Learned estimates of DFT results for materials that may not exist

ML-r²SCAN run on trigonal In₄Cr₂S₉ in P3̄c1, No. 165 finished: hole mass (along c) = 1.78 m_e
ML-r²SCAN+rVV10 run on orthorhombic La₂PoSe₂ in Immm, No. 71 finished: hole mass (along c) = 0.94 m_e